Surrogate-model predictions

{"compound": "CuAu-I ordered As2GaIn", "system": "I_As–C_As, ordered alloy", "method": "ML-estimated DFT-HSE06", "binding energy (positive if they attract) (Fermi level at the valence band's top) [eV]": 0.57}
{"compound": "sinoite (N2OSi2)", "system": "F_N–Ba_Si", "method": "estimated DFT-HSE06", "binding energy (positive if they attract) (Ba_Si(-2) + F_N(-2) → Ba_Si–F_N(-4)) [eV]": -0.22}
{"compound": "β-N4Si3", "system": "Fe_i–O_N", "method": "ML-predicted DFT-HSE06", "binding energy (positive if they attract) (between neutral defects) [eV]": 1.34}
{"compound": "2H-MoS2", "space_group": "P63/mmc, no. 194", "system": "Si_Mo–Mn_Mo", "method": "ML-DFT-HSE06", "binding energy (positive if they attract) (Mn_Mo(0) + Si_Mo(-2) → Mn_Mo–Si_Mo(-2)) [eV]": 0.06}
{"compound": "wurtzite ZnO", "space_group": "P63mc", "system": "P on Zn's site next to S on O's site", "method": "estimated DFT-HSE06", "binding energy (positive if they attract) (Fermi level at mid-gap) [eV]": -0.08}
{"compound": "HfZrO4", "space_group": "Pc", "system": "Be on Zr's site next to Y on Zr's site, an ordered alloy", "method": "estimated DFT-HSE06", "binding energy (positive if they attract) (between neutral defects) [eV]": 1.4}
{"compound": "m-HfO2", "system": "C_i–Ba_Hf", "method": "estimated DFT-HSE06", "binding energy (positive if they attract) (Ba_Hf(-2) + C_i(+4) → Ba_Hf–C_i(+2)) [eV]": 2.84}
{"compound": "zinc-blende InP", "space_group": "F-43m", "system": "As on In's site next to W on In's site", "method": "ML-DFT-HSE06", "binding energy (positive if they attract) (As_In(+1) + W_In(+1) → As_In–W_In(+2)) [eV]": 0.23}
{"compound": "diamond cubic Si", "system": "N at an interstitial site neighboring a substitutional vanadium impurity", "method": "ML-predicted DFT-HSE06", "binding energy (positive if they attract) (between neutral defects) [eV]": 1.51}
{"compound": "zinc-blende AlAs", "space_group": "F-43m", "system": "Mo on Al's site next to Zr on Al's site", "method": "ML-estimated DFT-HSE06", "binding energy (positive if they attract) (Mo_Al(+1) + Zr_Al(+1) → Mo_Al–Zr_Al(+2)) [eV]": -0.11}
{"compound": "C", "space_group": "Fd-3m", "system": "Si on C's site next to interstitial Co", "method": "surrogate DFT-HSE06", "binding energy (positive if they attract) (between neutral defects) [eV]": 0.13}
{"compound": "B1 MgO", "system": "Ni_i–Be_Mg", "method": "surrogate DFT-HSE06", "binding energy (positive if they attract) (Be_Mg(0) + Ni_i(+1) → Be_Mg–Ni_i(+1)) [eV]": 1}
{"compound": "β-Ga2O3", "system": "Sc_Ga–Be_Ga", "method": "ML-predicted DFT-HSE06", "binding energy (positive if they attract) (Fermi level at the conduction band's bottom) [eV]": 0.11}
{"compound": "diamond-cubic Ge", "system": "Na_i–Li_i", "method": "ML-DFT-HSE06", "binding energy (positive if they attract) (Fermi level at the conduction band's bottom) [eV]": 0.05}
{"compound": "sphalerite-type CdTe", "system": "Co_i–Cl_i", "method": "ML-predicted DFT-HSE06", "binding energy (positive if they attract) (Cl_i(+1) + Co_i(+1) → Cl_i–Co_i(+2)) [eV]": 0.07}
{"compound": "bixbyite In2O3", "system": "Hf_In–As_O", "method": "estimated DFT-HSE06", "binding energy (positive if they attract) (As_O(+3) + Hf_In(+1) → As_O–Hf_In(+4)) [eV]": -1.07}